Within ML-r2SCAN, Ca in Cu at 650 K is found to have a free energy of segregation to grain boundaries of -1.36 eV.
the InAu6Ag5(017) surface [No. 71] was studied in ML-r2SCAN, where its surface energy equals 0.89 J/m2.
amorphous Sb35S65 was studied in ML-r2SCAN+D3 (remark: a learned potential made the glass), where its formation energy equals -0.19 eV/atom.
Within ML-r2SCAN, MgSnGe2O6 [C2/c] is found to have a formation energy of -1.90 eV/atom.
Within ML-r2SCAN, the GaPt4(113) surface [No. 129] is found to have a work function of 5.31 eV.
Ti2Ru3C2 [No. 65] was studied in ML-r2SCAN (remark: without LO-TO splitting), where its highest zone-center phonon frequency equals 785 cm-1.
the HfPa2O7(01-12) surface [No. 166] was studied in ML-r2SCAN+U, where its surface energy equals 0.97 J/m2.
GeSiSbTe glass (atomic ratio Ge:Si:Sb:Te = 14:9:19:58) was studied in ML-r2SCAN+rVV10 (remark: a learned potential made the glass), where its Young's modulus equals 20.8 GPa.
Within ML-r2SCAN, the IrCo5La4(11-1) surface [No. 12] is found to have a surface energy of 0.98 J/m2.
TmNaGeS4 [No. 62] was studied in ML-r2SCAN, where its static dielectric constant equals 9.4.
TiSb glass (atomic ratio Ti:Sb = 44:56) was studied in ML-r2SCAN+rVV10 (remark: a learned potential made the glass), where its formation energy equals -0.19 eV/atom.
a-SiO2/(Mo,Dy)Ox/a-HfO2 (Mo:Dy = 75:25 in the interlayer) was studied in ML-r2SCAN (remark: a learned potential made the glass; this method failed a lab check; the HfO2 is largely crystalline), where its threshold shift equals -0.240 V.
Within ML-HSE06, a gallium-for-zinc substitution (Ga_Zn) in ZnSe (zinc selenide) [No. 186] (remark: further charges may be stable) is found to have a transition level above valence band (0/-1) of 2.51 eV.
ThLa2GeSe6 [No. 15] was studied in ML-r2SCAN+rVV10, where its formation energy equals -1.77 eV/atom.
Sr16YAg8Sc7O32 [I4/mmm] was studied in ML-HSE06, where its estimated band gap equals 3.11 eV.
IrNiB [No. 11] was studied in ML-r2SCAN, where its phonon-limited resistivity at 300 K equals 13.5 μΩ cm.